{"formula": "K2SnZrS4", "sg": "P2/m", "xc": "ML-HSE06", "predicted energy gap [eV]": 0.50}
{"formula": "Sn6S", "sg": "P42/mnm", "case": "(100) surface", "xc": "ML-r²SCAN", "surface energy [J m-2]": 0.44}
{"formula": "amorphous Sb26S74", "xc": "ML-r2SCAN+D3", "remark": "a learned potential made the glass", "predicted gap without tail states [eV]": 1.41}
{"formula": "Ti6Ni7Ga16", "sg": "Fm-3m", "case": "(331) surface", "xc": "ML-r²SCAN", "work function [eV]": 4.46}
{"formula": "ScRu in contact with Si(100), with segregated B", "xc": "ML-r2SCAN with HSE06 band edges", "remark": "this method failed a lab check", "n-type Schottky barrier height [eV]": 0.30}
{"formula": "CaCuAs2O7", "sg": "P21/c", "xc": "ML-HSE06", "predicted energy gap [eV]": 4.31}
{"formula": "Ni5Ag2", "sg": "Ibam", "case": "(110) face", "xc": "ML-r²SCAN", "work function [eV]": 4.53}
{"formula": "RbCo4Si4", "sg": "I4/m", "xc": "ML-r²SCAN", "bulk modulus B0 [GPa]": 123}